Compound; Space group; Case; Functional; Four phonon percent of heat carrying phonons scattering
orthorhombic GaGeTe (gallium germanium telluride); Amm2; temp. 300 K; ML-r2SCAN+rVV10; 10.9
orthorhombic Ba4GaTaO8; Cmmm; temp. 300 K; ML-r²SCAN; 6.6
rhombohedral KYTe2; R-3m; temp. 300 K; ML-r2SCAN+rVV10; 11.0
orthorhombic Tb2W2O9; Pbcn; temp. 300 K; ML-r²SCAN; 4.88
tetragonal Tl2GeO5; I4_1/amd; temp. 300 K; ML-r²SCAN; 22.7
orthorhombic CaSrMgAsSb; Cmc2_1; temp. 300 K; ML-r2SCAN+rVV10; 5.65
trigonal Sr2Zn12CdSe15; P3m1; temp. 300 K; ML-r²SCAN; 15.3
trigonal BaBi2O6; P-31m; temp. 300 K; ML-r²SCAN; 7.1
Hf29TiO32N18; Cm; at 300 K; ML-r²SCAN; 3.66
monoclinic ScInAl2O6; C2/c; temp. 300 K; ML-r²SCAN; 4.54
monoclinic Al2Nb2O7; C2/c; temp. 300 K; ML-r2SCAN+U; 7.4
rhombohedral SrMg(SO4)2; R-3; temp. 300 K; ML-r²SCAN; 16.4
orthorhombic Ba2ZnSnO5; Pnma; temp. 300 K; ML-r2SCAN+U; 9.0
rhombohedral SAl2As2; R-3m; temp. 300 K; ML-r²SCAN; 9.1
rhombohedral RbScO2; R-3m; temp. 300 K; ML-r2SCAN+rVV10; 9.0
Mg3Cd3MnO8; R-3m; at 300 K; ML-r2SCAN+U; 7.2
monoclinic MnVTl2O7; C2; temp. 300 K; ML-r2SCAN+U; 27.5
trigonal Cr3Si2Ge2W3O26; P31m; temp. 300 K; ML-r2SCAN+U; 24.2
monoclinic RbDySe2; P2/c; temp. 300 K; ML-r2SCAN+rVV10; 9.6
monoclinic V3O7 (trivanadium heptaoxide); P2_1/c; temp. 300 K; ML-r²SCAN; 13.3
LaYO3; R-3; at 300 K; ML-r²SCAN; 4.11
monoclinic Pb2Si2S6; P2_1/c; temp. 300 K; ML-r²SCAN; 14.4
orthorhombic BaCaZnSbAs; Cmc2_1; temp. 300 K; ML-r2SCAN+rVV10; 7.0
monoclinic BiNbS4; C2/c; temp. 300 K; ML-r²SCAN; 12.7
triclinic MgGa2SeS3; P1; temp. 300 K; ML-r²SCAN; 6.7
HfTiO4; P21212; at 300 K; ML-r²SCAN; 6.8
Ag2MnHfS4; I-42m; at 300 K; ML-r²SCAN; 37.2
tetragonal Ca4SbNO; I4mm; temp. 300 K; ML-r²SCAN; 9.6
trigonal LiZn2Br3Cl2; P-3m1; temp. 300 K; ML-r2SCAN+rVV10; 12.7
orthorhombic Ba3P4; Fdd2; temp. 300 K; ML-r2SCAN+rVV10; 5.9
monoclinic CoAlF5; C2/c; temp. 300 K; ML-r2SCAN+U; 19.3
triclinic BaSi7P10; P1; temp. 300 K; ML-r²SCAN; 6.0